GaAs/Si0.4375Ge0.5625 on InP(001) by ML-HSE06 + spin-orbit coupling (remark: this method failed a lab check) => conduction band lineup (Si0.4375Ge0.5625 measured from GaAs) -0.12 eV
junction between Ga0.375In0.625P and MgSe, coherently strained to (001)-oriented InP by ML-HSE06 + spin-orbit coupling (remark: this method failed a lab check) => conduction band lineup (MgSe measured from In0.625Ga0.375P) 0.69 eV
junction between In0.4375Al0.5Ga0.0625P and GaP0.0625As0.9375, coherently strained to (001)-oriented Al0.9375Ga0.0625As by ML-HSE06 + spin-orbit coupling (remark: this method failed a lab check) => conduction band lineup (GaAs0.9375P0.0625 measured from In0.4375Al0.5Ga0.0625P) -0.10 eV
junction between In0.8125Al0.1875As0.875Sb0.125 and InSb0.5As0.5, coherently strained to (001)-oriented GaAs by ML-HSE06 + spin-orbit coupling (remark: this method failed a lab check) => conduction band lineup (InAs0.5Sb0.5 measured from In0.8125Al0.1875As0.875Sb0.125) -0.12 eV
junction between GaSb and Al0.375Ga0.625As0.1875Sb0.8125, coherently strained to (001)-oriented InP by ML-HSE06 + spin-orbit coupling (remark: this method failed a lab check) => conduction band lineup (Al0.375Ga0.625As0.1875Sb0.8125 measured from GaSb) 0.08 eV
junction between Ga0.75In0.25As and AlP0.0625As0.9375, coherently strained to (001)-oriented In0.375Al0.625As by ML-HSE06 + spin-orbit coupling (remark: this method failed a lab check) => conduction band lineup (AlAs0.9375P0.0625 measured from In0.25Ga0.75As) 0.47 eV
junction between AlSb0.75As0.25 and Cd0.5Zn0.5Se, coherently strained to (001)-oriented InP by ML-HSE06 + spin-orbit coupling (remark: this method failed a lab check) => conduction band lineup (Zn0.5Cd0.5Se measured from AlAs0.25Sb0.75) -0.79 eV
junction between MgS0.4375Se0.5Te0.0625 and Al0.375In0.625As, coherently strained to (110)-oriented InP by ML-HSE06 + spin-orbit coupling (remark: this method failed a lab check) => conduction band lineup (In0.625Al0.375As measured from MgS0.4375Se0.5Te0.0625) -0.57 eV
junction between Ga0.0625Al0.9375As and MgSe, coherently strained to (110)-oriented InP by ML-HSE06 + spin-orbit coupling (remark: this method failed a lab check) => conduction band lineup (MgSe measured from Al0.9375Ga0.0625As) 0.07 eV
junction between AlP and Ga0.6875Al0.3125As, coherently strained to (001)-oriented AlAs by ML-HSE06 + spin-orbit coupling (remark: this method failed a lab check) => conduction band lineup (Al0.3125Ga0.6875As measured from AlP) 0.56 eV
Cd0.4375Mg0.5625S/Si0.59375Ge0.40625 on ZnSe(001) by ML-HSE06 + spin-orbit coupling (remark: this method failed a lab check) => conduction band lineup (Si0.59375Ge0.40625 measured from Cd0.4375Mg0.5625S) -0.09 eV
junction between In0.3125Al0.6875As0.9375Sb0.0625 and GaAs, coherently strained to (001)-oriented InP by ML-HSE06 + spin-orbit coupling (remark: this method failed a lab check) => conduction band lineup (GaAs measured from In0.3125Al0.6875As0.9375Sb0.0625) -0.50 eV
junction between InP0.8125As0.1875 and InAs0.25P0.4375Sb0.3125, coherently strained to (001)-oriented InAs0.75Sb0.25 by ML-HSE06 + spin-orbit coupling (remark: this method failed a lab check) => conduction band lineup (InAs0.25P0.4375Sb0.3125 measured from InAs0.1875P0.8125) -0.06 eV
junction between In0.3125Al0.6875As0.6875Sb0.3125 and GaSb, coherently strained to (001)-oriented InP by ML-HSE06 + spin-orbit coupling (remark: this method failed a lab check) => conduction band lineup (GaSb measured from In0.3125Al0.6875As0.6875Sb0.3125) 0.04 eV
junction between Ga0.6875In0.3125As and AlSb0.8125As0.1875, coherently strained to (001)-oriented In0.25Ga0.75Sb by ML-HSE06 + spin-orbit coupling (remark: this method failed a lab check) => conduction band lineup (AlAs0.1875Sb0.8125 measured from In0.3125Ga0.6875As) 1.24 eV
junction between Al0.1875In0.8125As and GaP0.875As0.125, coherently strained to (110)-oriented GaAs by ML-HSE06 + spin-orbit coupling (remark: this method failed a lab check) => conduction band lineup (GaAs0.125P0.875 measured from In0.8125Al0.1875As) 0.50 eV
AlAs/In0.5Al0.1875Ga0.3125As on InP(001) by ML-HSE06 + spin-orbit coupling (remark: this method failed a lab check) => conduction band lineup (In0.5Al0.1875Ga0.3125As measured from AlAs) -0.43 eV
Zn0.0625Mg0.9375S0.625Se0.125Te0.25/Zn0.25Cd0.125Mg0.625Se on AlAs0.6875Sb0.3125(001) by ML-HSE06 + spin-orbit coupling (remark: this method failed a lab check) => conduction band lineup (Zn0.25Cd0.125Mg0.625Se measured from Zn0.0625Mg0.9375S0.625Se0.125Te0.25) -0.41 eV
Al0.6875Ga0.3125N/In0.125Al0.625Ga0.25N on ZnO(0001) by ML-HSE06 + spin-orbit coupling (remark: this method failed a lab check) => conduction band lineup (In0.125Al0.625Ga0.25N measured from Al0.6875Ga0.3125N) -0.43 eV
junction between Cd0.375Zn0.625S and AlP, coherently strained to (001)-oriented Zn0.5625Cd0.4375Se by ML-HSE06 + spin-orbit coupling (remark: this method failed a lab check) => conduction band lineup (AlP measured from Zn0.625Cd0.375S) -0.01 eV
junction between Ga0.875Al0.125N and Zn0.8125Mg0.1875O, coherently strained to (0001)-oriented ZnO by ML-HSE06 + spin-orbit coupling (remark: this method failed a lab check) => conduction band lineup (Mg0.1875Zn0.8125O measured from Al0.125Ga0.875N) -0.21 eV
junction between In0.1875Ga0.8125P0.5Sb0.5 and Al0.6875In0.3125As, coherently strained to (001)-oriented GaAs by ML-HSE06 + spin-orbit coupling (remark: this method failed a lab check) => conduction band lineup (In0.3125Al0.6875As measured from In0.1875Ga0.8125P0.5Sb0.5) -0.06 eV
In0.4375Al0.375Ga0.1875As/In0.4375Ga0.5625P0.5Sb0.5 on InP(001) by ML-HSE06 + spin-orbit coupling (remark: this method failed a lab check) => conduction band lineup (In0.4375Ga0.5625P0.5Sb0.5 measured from In0.4375Al0.375Ga0.1875As) 0.18 eV
junction between AlAs and In0.25Ga0.75As0.6875P0.3125, coherently strained to (001)-oriented GaAs by ML-HSE06 + spin-orbit coupling (remark: this method failed a lab check) => conduction band lineup (In0.25Ga0.75As0.6875P0.3125 measured from AlAs) -0.16 eV
junction between In0.375Al0.625As0.375Sb0.625 and Al0.4375In0.5625As, coherently strained to (110)-oriented InAs by ML-HSE06 + spin-orbit coupling (remark: this method failed a lab check) => conduction band lineup (In0.5625Al0.4375As measured from In0.375Al0.625As0.375Sb0.625) -0.74 eV
junction between AlAs and Ga0.375In0.625As, coherently strained to (110)-oriented GaSb by ML-HSE06 + spin-orbit coupling (remark: this method failed a lab check) => conduction band lineup (In0.625Ga0.375As measured from AlAs) -0.83 eV
Zn0.8125Cd0.1875S0.625Se0.375/In0.3125Ga0.6875As0.8125P0.1875 on In0.4375Al0.5625As0.375P0.625(001) by ML-HSE06 + spin-orbit coupling (remark: this method failed a lab check) => conduction band lineup (In0.3125Ga0.6875As0.8125P0.1875 measured from Zn0.8125Cd0.1875S0.625Se0.375) -0.26 eV
junction between In0.9375Al0.0625Sb and Ga0.5625In0.4375P, coherently strained to (001)-oriented InP by ML-HSE06 + spin-orbit coupling (remark: this method failed a lab check) => conduction band lineup (In0.4375Ga0.5625P measured from Al0.0625In0.9375Sb) 0.05 eV
junction between Al0.1875In0.8125As and InAs0.3125P0.4375Sb0.25, coherently strained to (001)-oriented AlAs0.25Sb0.75 by ML-HSE06 + spin-orbit coupling (remark: this method failed a lab check) => conduction band lineup (InAs0.3125P0.4375Sb0.25 measured from In0.8125Al0.1875As) 0.01 eV
In0.125Al0.875As/In0.5Ga0.5P on GaAs(001) by ML-HSE06 + spin-orbit coupling (remark: this method failed a lab check) => conduction band lineup (In0.5Ga0.5P measured from In0.125Al0.875As) 0.00 eV
In0.5Al0.5P/AlAs0.75Sb0.25 on In0.0625Ga0.9375As(001) by ML-HSE06 + spin-orbit coupling (remark: this method failed a lab check) => conduction band lineup (AlAs0.75Sb0.25 measured from In0.5Al0.5P) 0.00 eV
MgS0.25Se0.75/In0.5Ga0.5P on GaP(001) by ML-HSE06 + spin-orbit coupling (remark: this method failed a lab check) => conduction band lineup (In0.5Ga0.5P measured from MgS0.25Se0.75) -0.03 eV